{"formula": "Au2Si3Bi", "sg": "C2/m", "xc": "ML-r2SCAN", "phonon-limited resistivity at 300 K [μΩ cm]": 40}
{"formula": "Nb3Se4", "sg": "P6_3/m, no. 176", "xc": "ML-r2SCAN", "mean linear thermal expansion at 300 K [ppm/K]": 9}
{"formula": "Ti3Ir/GaN (000-1) stack", "xc": "ML-r2SCAN", "interface energy [J/m²]": -0.9}
{"formula": "Ba6Bi2SnAs", "sg": "P2_1/c, no. 14", "xc": "ML-HSE06", "estimated band gap [eV]": 0.3}